Estimates for ideal, clean interfaces

| compound | method | work of separation [J/m²] |
|---|---|---|
| Pm-3m NiAl(110) on Cmcm NiB(010) | ML-estimated r2SCAN+rVV10 | 3.09 |
| Cmcm CrB(111) on P63/mmc Hf(10-10) | ML-estimated r2SCAN+rVV10 | 4.76 |